| compound | symmetry | method | result |
|---|---|---|---|
| Sc2ZrPt4Ge2Si2 | Cm, monoclinic | ML-r2SCAN | theoretical density 10.3 g/cm³ |
| MgGeN2 | I-42d, tetragonal | ML-r2SCAN | longitudinal piezoelectric e constant maximised over direction 0.73 C m⁻² |